Estimates from a network trained on simulations for real and hypothetical materials.

| formula | symmetry | case | theory | result |
|---|---|---|---|---|
| (001) U2Sn2Ni5Si4 surface | I4/mmm | - | ML-RPBE | hydrogen adsorption energy calculated with the RPBE functional 0.15 eV |
| (111) HfZnAu2 surface | P4/mmm | - | ML-RPBE | sulfur adsorption energy calculated with the RPBE functional -1.90 eV |
| (51-1) Pd8In2Sn surface | C2/m | - | an ML model of the study of adsorption in HSE06 (starting from r2SCAN's structures) | HSE06 adsorption energy of CO -1.55 eV |
| (100) ScN surface | Fm-3m | - | an ML model of the study of adsorption in HSE06 (starting from r2SCAN's structures) | HSE06 adsorption energy of OH 0.59 eV |
| (111) VNi20Al2Ga6 surface | Fm-3m | - | ML-DFT-r2SCAN | H adsorption energy (r2SCAN) -0.83 eV |
| (10-2) HfTiC2 surface | P1 | - | an ML model of the study of adsorption in HSE06+D4 (starting from r2SCAN's structures) | HSE06-D4 Ead of O -0.16 eV |
| (01-15) AgRhO2 surface | R-3m | - | ML-RPBE | hydrogen adsorption energy calculated with the RPBE functional -0.67 eV |
| (102) Mg4Ta2WAu5 surface | P4/mmm | - | an ML model of the study of adsorption in HSE06 (starting from r2SCAN's structures) | E_ads(O) from HSE06 -2.15 eV |
| (001) TiTh2GeSi4 surface | Fdd2 | - | ML-RPBE | hydrogen adsorption energy calculated with the RPBE functional -0.12 eV |
| BaAu5 | P6/mmm | (10-10) surface | ML-DFT-r2SCAN | H adsorption energy (r2SCAN) -0.28 eV |
| (001) MnPtB surface | C2 | - | ML-RPBE | oxygen adsorption energy calculated with the RPBE functional -0.21 eV |
| CuS2 | R3m | (10-11) surface | ML-DFT-r2SCAN | H adsorption energy (r2SCAN) -0.34 eV |
| (211) CuNb7 surface | Fm-3m | - | ML-DFT-r2SCAN | S adsorption energy (r2SCAN) -3.66 eV |
| (100) BaCaTi2O6 surface | I4mm | - | ML-RPBE | *OOH adsorption energy ΔE from RPBE 3.96 eV |
| (140) LaMgTi surface | P-62m | - | ML-RPBE | nitrogen adsorption energy calculated with the RPBE functional -2.52 eV |
| (100) InAl2N3 surface | Cmc21 | - | an ML model of the study of adsorption in HSE06+D4 (starting from r2SCAN's structures) | HSE06-D4 adsorption energy of CO -1.25 eV |
| (001) ZrRh2SnSb2 surface | P-4m2 | - | ML-RPBE | hydrogen adsorption energy calculated with the RPBE functional -0.03 eV |
| (100) Ti7Pt10Ge3 surface | C2/m | - | ML-RPBE | *CO adsorption energy ΔE from RPBE -0.96 eV |
| (0001) BaThGe2P2 surface | P63/mmc | - | ML-RPBE | hydrogen adsorption energy calculated with the RPBE functional -0.16 eV |
| (112) ThPdGa5 surface | P4/mmm | - | ML-RPBE | sulfur adsorption energy calculated with the RPBE functional -1.44 eV |
| (010) AgBTeS surface | Cc | - | an ML model of the study of adsorption in HSE06 (starting from r2SCAN's structures) | HSE06 adsorption energy of CO -0.41 eV |
| (010) MgAl3As3Te surface | Pmn21 | - | ML-DFT-r2SCAN | S adsorption energy (r2SCAN) -0.03 eV |
| (001) Mn2Ni3 surface | C2/m | - | ML-RPBE | *OH adsorption energy ΔE from RPBE -0.34 eV |
| (210) Si2AsPPt10 surface | Pnma | - | ML-RPBE | oxygen adsorption energy calculated with the RPBE functional 0.39 eV |